None of the values below was calculated or measured; each is a machine-learned estimate of what the named method would yield. Some random noise has been added.

Applied to one Mo atom in an interstitial position with an extra Pt atom between lattice sites as its nearest neighbour in La2O3, ML-HSE06 gives the pair binding energy (energy of the isolated neutral defects minus that of the neutral pair) as 1.42 eV.
ML-r2SCAN predicts the relaxed film-substrate work of separation for Cu(001) on polar orthorhombic hafnia-type HfO2(110) with 9.6e14 B atoms per square centimetre trapped beneath the film (remark: not checked against measurements) to be about 1.0 J/m2.
The ML-r2SCAN value of the segregation energy (negative when the best interface site is more stable than a site inside the semiconductor) for CaSi on Ge(110) with an interstitial Na atom at the interface (remark: an idealized interface) is -0.2 eV.
Evaluating the defect-pair binding energy (all species neutral, positive for attraction) for a vacant F site paired with interstitial S at nearest-neighbour distance in fluorite CaF2 with ML-HSE06 gives 6.36 eV.
Next is an interstitial Zn atom at the junction of PtGe and Si(001) (remark: an idealized interface), where ML-r2SCAN puts the best-site segregation energy (interface minus semiconductor interior) at -2.39 eV.
In the case of the first-neighbour pair formed by the N_i defect and an extra H atom between lattice sites in InGaZnO4 (P2/m) (remark: all defects neutral), the defect-defect binding energy from ML-HSE06 is 2.87 eV.
ML-r2SCAN predicts the relaxed separation work (lower of the values for leaving the impurity on the film or on the substrate) for the Cr(110)/Zr-ended SrZrO3(101) (orthorhombic perovskite structure) junction incorporating 3.0 Mg atoms per square nanometre (remark: not checked against measurements) to be about 1.82 J/m².
Density functional theory with ML-HSE06 puts the pair dissociation energy (energy needed to split the neutral pair into isolated neutral defects) for a single C interstitial as a nearest neighbour of Sc on the Mo sublattice in MoS2 (P63/mmc) at about 0.9 eV.
We consider the Pd(111)-on-Ti-ended aluminium diboride-type TiB2(0001) interface carrying P at a dose of 1.3e15 cm^-2 (remark: this method has passed no lab check, and failed one on pairs that react), for which the ML-r2SCAN+rVV10 work of separation after relaxation is 3.06 J/m².
The table lists the ML-HSE06 pair binding energy (energy of the isolated neutral defects minus that of the neutral pair) for a defect pair in monolayer MoTe2 with Cd substituting for Te next to a vacant Mo site as about 1.9 eV.
Turning to a vacancy decorated with three Si and one S on adjacent substitutional sites in germanium, the ML-HSE06 total complex binding energy (summed formation energies of the neutral constituents minus that of the neutral cluster) amounts to about 1.6 eV.
For the Cu_i defect captured by a single O vacancy in SiO2 (P3221), the complex binding energy (sum of the two neutral formation energies minus that of the neutral pair) expected from ML-HSE06 is 2.9 eV.
